Surrogate-model predictions

Q: What does surrogate r²SCAN+rVV10 give for InNbO4(110) (P2/c)/CaTiO3(100) (Pnma)?
A: The interfacial work of separation is 1.76 J m⁻².